Machine-learning estimates, not calculations

Q: What does ML-HSE06 give for Ca on Ga's site next to Sc on Ga's site in wurtzite GaN (P63mc)?
A: The binding energy (attraction positive) for Ca_Ga(-1) + Sc_Ga(0) → Ca_Ga–Sc_Ga(-1) is 0 eV.

Q: What does estimated HSE06 give for a nearest-neighbor pair of Cu on the Si site and substitutional C on the O sublattice in α-quartz SiO2 (P3221)?
A: The Fermi-level-dependent binding energy at the valence band's top is 7.45 eV.

Task: estimate the estimated HSE06 result for O at a site normally held by C with As occupying one C site as its nearest neighbour in 3C-SiC.
Answer: neutral-state association energy 0.95 eV

Q: What does ML-HSE06 give for one Ca atom in place of a host Hf atom directly beside the N_i defect in monoclinic HfO2 (P21/c)?
A: The binding energy with the Fermi level at the conduction band's bottom is -0.92 eV.

Q: What does estimated HSE06 give for the nearest-neighbour pair of Zn on the Si sublattice and one Ca atom in place of a host Si atom in diamond cubic Si (Fd-3m) (remark: shallow levels aren't counted)?
A: The transition level above valence band (+1/0) is 0.11 eV.

Q: What does ML-estimated HSE06 give for the first-neighbour pair formed by Nb occupying one Al site and substitutional Sn on the Al site in α-Al2O3 (remark: shallow levels aren't counted)?
A: The (-1/-2) level measured from the valence band maximum is 7.34 eV.

Q: What does estimated HSE06 give for indium at a hafnium site next to a vacant silicon site in hafnon, HfSiO4?
A: The binding energy evaluated at mid-gap is -1.22 eV.

Task: estimate the estimated HSE06 result for Li on Al moving with a neighbouring V_Al in the -5 charge state in AlAs (zinc-blende).
Answer: energy barrier for diffusion (excluding formation) 1.78 eV

Q: What does ML-predicted HSE06 give for a complex of lithium replacing a gallium atom and interstitial copper in β-Ga2O3 (remark: shallow levels aren't counted)?
A: The +2/+1 level relative to the VBM is 0.38 eV.

Q: What does ML-predicted HSE06 give for a complex of Zr at an interstitial site and a single Si atom replacing Zr at nearest-neighbour separation in monoclinic ZrO2 (remark: shallow levels aren't counted)?
A: The 0/-1 thermodynamic level below the CBM is 0.4 eV.

Q: What does estimated HSE06 give for the Al vacancy as a nearest neighbour of the Na-on-Al substitution in wurtzite AlN (P63mc) (remark: shallow levels aren't counted)?
A: The CBM-referenced depth of ε(-3/-4) is 2.5 eV.

Q: What does ML-estimated HSE06 give for Zn occupying one Zr site and the Mg_Hf substitutional defect on neighbouring sites in HfZrO4 (Pc) (an ordered alloy)?
A: The association energy for Mg_Hf(0) + Zn_Zr(0) → Mg_Hf–Zn_Zr(0) is 1.4 eV.

Q: What does ML-predicted HSE06 give for the Sn_Ga-Li_i pair in zinc-blende GaAs (remark: shallow levels aren't counted)?
A: The ε(+2/0) above the valence band maximum is 1.21 eV.

Q: What does ML-predicted HSE06 give for a nearest-neighbor pair of a Cu atom at an interstitial site and N replacing a C atom in diamond?
A: The binding energy (positive if they attract) (between neutral defects) is 3.09 eV.

Q: What does ML-HSE06 give for the Fe-on-Ga substitution in the first coordination shell of a single Ag atom replacing In in InGaZnO4 (P2/m) (an ordered alloy)?
A: The complex binding energy, Ag_In(-2) + Fe_Ga(0) → Ag_In–Fe_Ga(-2) is 0.05 eV.